According to ML-r2SCAN with HSE06 band edges, HfSi2 on GaN(0001) (remark: this method failed a lab check) has an E_c − E_F at the interface of 0.28 eV.
At the ML-r2SCAN+rVV10 level, Pm-3m HoTl(111) on Fm-3m TiC(100) (remark: this method failed a lab check) shows an interfacial work of separation of 2.23 J m⁻².
According to ML-r2SCAN+rVV10 with HSE06 band edges, Pm-3m CuAu3(111) on P-3m1 SnSe2(0001) (remark: this method failed a lab check) has an E_c − E_F at the interface of 0.12 eV.
At the ML-r²SCAN level, Bi2Ba5B6O17 (R3) shows a m_h* of 4.7 mₑ.
At the ML-r2SCAN with HSE06's shift level, glassy 89HfO2–4.7Ta2O5–6.3TiO2 (mol%) (remark: a learned potential made the glass; this method failed a lab check) shows an estimated optical band gap (Tauc) of 4.59 eV.
According to ML-r²SCAN, HgMo6S8 (R-3) has a shear modulus of 22.8 GPa.
At the ML-r2SCAN+rVV10 level, the monoclinic MgV2O6(001)/tetragonal CuAlSe2(101) interface (remark: this method failed a lab check) shows an interfacial work of separation of 0.61 J m⁻².
At the ML-r2SCAN and HSE06 level, CrTa2Ra2TeO11 (C2/m) shows a static ε_r of 21.7.
According to ML-r2SCAN+rVV10, glassy Si41Te33S26 (remark: a learned potential made the glass) has a density of 3.29 g cm⁻³.
At the ML-r2SCAN with HSE06's shift level, amorphous Te59La29Zr12 oxide (remark: a learned potential made the glass; this method failed a lab check) shows an estimated optical band gap (Tauc) of 3.80 eV.
According to ML-r2SCAN+rVV10, glassy 74.2HfO2–17Sc2O3–8.8Lu2O3 (mol%) (remark: a learned potential made the glass) has an E-modulus of 141 GPa.
At the ML-HSE06 with spin–orbit coupling level, the junction between In0.125Ga0.875As0.625Sb0.375 and In0.125Ga0.875P0.625Sb0.375 on InP(001) (remark: this method failed a lab check) shows a VBO (In0.125Ga0.875As0.625Sb0.375 − In0.125Ga0.875P0.625Sb0.375) of 0.07 eV.
At the ML model of the study of a defect (r2SCAN+rVV10, against HSE06's band edges) level, interstitial H in TeSe2 (C2) (remark: further charges may be stable) shows an E_f(defect) at E_F = (E_V + E_C)/2 for the most favorable chemical potentials of 1.53 eV.
At the ML-RPBE level, the Au5Mn (151) surface (Cmmm) shows a RPBE adsorption energy of S of -0.39 eV.
According to ML-r2SCAN+U+rVV10, CoAgK3Cl6 (R-3c) (temp. 300 K) has a lattice thermal conductivity without isotope scattering of 0.67 W m⁻¹ K⁻¹.
According to ML-r2SCAN+rVV10, Lu2Tl3SbS6 (R3m) has a CBM effective mass of 0.33 mₑ.